Approximate values from a learned model for possibly hypothetical materials (not simulated directly):

When the KTaO₃/Ba₀.₅Pb₀.₅TiO₃ heterojunction, pseudomorphic on La₀.₅Y₀.₅Sc₀.₅Lu₀.₅O₃(001) is calculated with an ML model of a dielectric-dependent hybrid + SOC (remark: this method failed a lab check), the band offset VBM(KTaO₃) − VBM(Ba₀.₅Pb₀.₅TiO₃) is -0.75 eV. We ran an ML model of a dielectric-dependent hybrid + SOC on the β-Al₁.₅Ga₀.₅O₃/β-Ga₂O₃ heterojunction, pseudomorphic on β-Al₁.₅Ga₀.₅O₃(−201) (remark: this method failed a lab check) and found that its band offset VBM(β-Al₁.₅Ga₀.₅O₃) − VBM(β-Ga₂O₃) is -0.41 eV. We ran an ML model of a dielectric-dependent hybrid + SOC on the BaZr₀.₇₅Hf₀.₂₅O₃/Sr₀.₅Pb₀.₅HfO₃ heterojunction, pseudomorphic on AgNbO₃(001) (remark: this method failed a lab check) and found that its band offset VBM(BaZr₀.₇₅Hf₀.₂₅O₃) − VBM(Sr₀.₅Pb₀.₅HfO₃) is -1.19 eV. We ran an ML model of a dielectric-dependent hybrid + SOC on K0.5Ag0.5NbO3/NaNbO3 on KTa0.5Nb0.5O3(001) (remark: this method failed a lab check) and found that its band offset VBM(K₀.₅Ag₀.₅NbO₃) − VBM(NaNbO₃) is 0.26 eV.